At the ML-DD-RSH-CAM level, N on Se's site in Cu2CdGeSe2S2 (space group C2) (remark: further charges may be stable) shows a (−/0) acceptor level above the valence band of 0.89 eV.